Estimates, from a fitted model

For each compound: ML-estimated Debye temperature Θ_D [K]; ML-estimated rigidity modulus [GPa]; ML-estimated highest phonon frequency [cm⁻¹]; ML-estimated Young modulus [GPa]; ML-estimated volume per atom [Å³]
FeNi2C: 387 65 640 170 9.78
La0.5Tb0.5TaO4: 401 71 840 179 13.20
F-43m NdZn4Au: 271 39.0 220 105 18.00
Ta0.96W0.04: 263 73 190 194 17.99
SnSb4Se7: 194 20.3 210 49.5 27.0
Ta2GeNi3: 327 94 330 255 13.34
P63/mmc Na0.27Sr0.73B3: 741 100 1100 229 12.09
Ca0.5Sr0.5Pd3P: 225 42.1 340 115 17.19